Estimates for ideal, clean interfaces

Calculations on HfTe2 (0001) on Ag2SO4 (001) with ML-r²SCAN+rVV10 (remark: this method failed a lab check: work of separation) yield a work of separation of 0.43 J/m². Calculations on TiTc (100) on hexagonal MoTe2 (0001) with ML-r²SCAN+rVV10 (remark: this method failed a lab check: work of separation) yield a work of separation of 1.63 J/m².